Surrogate-model predictions for possibly hypothetical materials.

ML-r2SCAN run on AuAgPd in C2/m, monoclinic finished: minimum unscreened ħω_p over polarizations = 5.6 eV
ML-MS2 run on Ti3Pd2 in P-3m1, trigonal finished: ρ = 7.5 g/cc
ML-r2SCAN+U run on Zn3Se4O10Cl2 in Pn-3m, cubic, (111) facet finished: mean in-plane tensile surface stress = 0.1 N/m
ML-r2SCAN run on Nb6VSb in Pm-3 finished: Im(ε) at 633 nm = 29
ML-r2SCAN+rVV10 run on Ta2PtSe2S4 in C2/m finished: ρλ along the worst axis = 598 ×10⁻¹⁶ Ω m²
ML-r2SCAN run on Ca4PdIn3 in P4/mmm finished: C33 = 51 GPa
ML-r2SCAN run on Ag4BaZn4 in I4/mmm finished: visible transmittance T_vis at a film thickness of 10 nm = 29 %
ML-r2SCAN+U run on AgMgCo2La8 in Amm2 finished: C33 = 49 GPa
ML-r2SCAN run on Rh14Sn3MgLa12 in Imma, orthorhombic finished: K = 90 GPa
ML-r2SCAN+rVV10 run on PdTe4 in Pmna finished: volume-specific absorption cross-section σ_abs/V of a small sphere in H₂O (400–700 nm) = 15 μm²/μm³
ML-r2SCAN+rVV10 run on BaPbO3(110)/Cu2CdSiS4(110) stack finished: interface dipole = 0.3 eV
ML-r2SCAN+rVV10 run on WOCl4 in I4, tetragonal finished: Debye temperature from the mean phonon frequency = 462 K
ML-HSE06 run on BeMg4Te5 in I-4m2, tetragonal, point defect Te_{i} (remark: further charges may be stable) finished: (0/+1) defect level below the bottom of the conduction band = 2.6 eV
ML-r2SCAN run on SrHfP2 in R-3m finished: bulk-to-shear modulus ratio = 1.4
ML-r2SCAN+U run on GaAsO4 in Imma, orthorhombic finished: largest gap in the vibrational density of states (VDOS) = 29 1/cm
ML-r2SCAN run on Ga2In3Mn6ZrMg5 in P6/mmm, hexagonal finished: cohesive energy of the solid = 2.9 eV atom⁻¹
ML-r2SCAN run on PdSn2GaEr2 in I4mm, tetragonal finished: formation energy with SOC = -0.8 eV atom⁻¹
ML-r2SCAN+SOC run on Sn2PbBaS4 in P2/m, monoclinic finished: SOC-induced conduction-band spin splitting = 0 meV
ML-r2SCAN+SOC run on C2MoO4(PO4)2 in Pbcn finished: k-linear spin-splitting coefficient of the valence band = 0.000 eV Å
ML-r2SCAN shifted to the HSE06 gap+SOC run on TlPbAsBr6 in P312 finished: no(589 nm) = 2.6
ML-r2SCAN+rVV10 run on Ac3SrBa4Te8 in R-3m, rhombohedral finished: electrical resistivity times electron mean free path (ρ·λ) for transport along the best axis = 32 ×10⁻¹⁶ Ω m²
ML-r2SCAN run on Zn2RhCa2 in C2/c, monoclinic finished: longitudinal wave velocity = 4.1 km/s
ML-r2SCAN run on La2OCl4 in P2_1/m, monoclinic finished: A^U = 1.1
ML-r2SCAN+rVV10 run on RaAg2ZrS4 in I222, at 300 K finished: heat capacity at constant volume (Cv) = 1.5 MJ/(m³ K)
ML-r2SCAN run on MnFe2O2Se2 in Cmc2_1, orthorhombic finished: energy separation to the next conduction band of the same spin = 0.0 eV
ML-r2SCAN run on IrTcFe2Al5 in Pmmm, orthorhombic finished: −Re(ε)/Im(ε) at a wavelength of 633 nm = 0.0
ML-r2SCAN run on Rh2MnNb in Pmmn, orthorhombic finished: volume-specific absorption cross-section σ_abs/V of a small sphere in H₂O (700–1350 nm) = 3.6 μm²/μm³
ML-r2SCAN run on GaTc2Th2 in Immm, orthorhombic finished: volume-specific absorption cross-section σ_abs/V of a small sphere in H₂O (400–700 nm) = 11 μm²/μm³
ML-r2SCAN+U run on FeMg2Y2Se2S10 in P2_1/c, monoclinic, temp. 300 K finished: thermal diffusivity of the lattice = 1.0 mm²/s
ML-r2SCAN run on La2PdCu in P21/m finished: R(550 nm) = 49 %
ML-r2SCAN run on GaScS3 in C2/c, monoclinic finished: integrated intensity of the strongest infrared absorption band = 532 km/mol
ML-r2SCAN run on Ti11Rh in Immm finished: electrical resistivity times electron mean free path (ρ·λ) for transport along the best axis = 13 ×10⁻¹⁶ Ω m²